# Estimates from a network trained on simulations for known or invented materials (not first-principles results)

compound & space group & theory & cohesive energy with spin-orbit coupling [eV/atom] \\
\hline
Cu6SnSi & Pmm2 & ML-r²SCAN & 3.87 \\
K₅Ge₂₄ & Fd-3m, cubic & ML-r²SCAN & 3.36 \\
BaSrPtGe3 & Fmmm & ML-r²SCAN & 4.19 \\
Zr₃U₂Cu₁₅Te₂₀ & P-3m1, trigonal & ML-r²SCAN+rVV10 & 3.81 \\
Fe₈GaSb₂ & Immm, orthorhombic & ML-r²SCAN & 3.98 \\
Sc₄Ni₃Bi₈ & P-4m2, tetragonal & ML-r²SCAN+rVV10 & 3.59 \\
Sr₃YPt₄ & I4/mmm, tetragonal & ML-r²SCAN & 4.61 \\
Ba₈PdRuAu₂ & P2/m, monoclinic & ML-r²SCAN & 3.13 \\
Pd₂TeS₂ & Ibam, orthorhombic & ML-r²SCAN & 3.48 \\
LiMgPdSn & F-43m & ML-r²SCAN & 3.21 \\
Ba₂Ca₆GeSb₅As₆ & Amm2, orthorhombic & ML-r²SCAN+rVV10 & 3.67 \\
Sn₂PtAl₃ & I4₁/acd, tetragonal & ML-r²SCAN & 4.02 \\
SrCa₂Nb₆Cu₃Au₆ & Imm2, orthorhombic & ML-r²SCAN & 4.54 \\
Sn2V3Ni & R-3m & ML-r²SCAN & 4.21 \\
MnPtP & F-43m, cubic & ML-r²SCAN & 4.44 \\
MnPbPdPt & I-4m2, tetragonal & ML-r²SCAN & 3.95 \\
Ca₂Pd₇Al₁₂ & P-6, hexagonal & ML-r²SCAN & 4.33 \\
ScCrIr2 & P4/mmm & ML-r²SCAN & 5.74 \\
InRhSbO₆ & P-31c, trigonal & ML-r²SCAN & 4.35 \\
Hf₂ZrMn₁₂Ge₁₂B₈ & R3, rhombohedral & ML-r²SCAN & 4.54 \\
LaAlGeSbPd₂ & P-4, tetragonal & ML-r²SCAN & 4.50 \\
La2YIr4Sb3 & P-4m2 & ML-r²SCAN & 5.35 \\
Th₂As₂S & Pnma, orthorhombic & ML-r²SCAN+rVV10 & 5.94 \\
TiNi₁₄Bi & P4/mmm, tetragonal & ML-r²SCAN & 4.43 \\